We used a machine-learned model to estimate what the named method would give for every value below; these are not calculations or measurements. Some random noise has been added.

For the solute segregation energy (energy with the dopant at its preferred interface site less that with it in the semiconductor) of an interstitial N atom at the Si(110) face beneath a layer of Rh₂Si (Co2Si type) (remark: an idealized interface), ML-predicted r2SCAN yields -1.8 eV.
If you need the best-site segregation energy for Se on the Si sublattice at the plane of contact between Pb and Si(111) (remark: an idealized interface), ML-predicted r2SCAN gives about -2.4 eV.
The interfacial segregation energy for Ga occupying one Si site where NiGe (MnP type) meets SiGe(001) (remark: an idealized interface), according to ML-predicted r2SCAN, is about -0.75 eV.
The value we adopt for the ML-predicted r2SCAN interface segregation energy of B on a host lattice site at the interface that Si(001) forms with CuS₂ (relaxed from COD 9000742) (remark: an idealized interface) is about -0.9 eV.
With exchange and correlation described by ML-predicted r2SCAN, the segregation energy (best interface site versus semiconductor bulk, negative values favour pile-up) for a substitutional Se atom at the interface that Ge(110) forms with Mo₃Si (remark: an idealized interface) is -2.2 eV.
ML-predicted r2SCAN puts the interfacial dopant segregation energy for the ZrW₂/Si(110) interface with the Cu interstitial (remark: an idealized interface) at -1.8 eV.
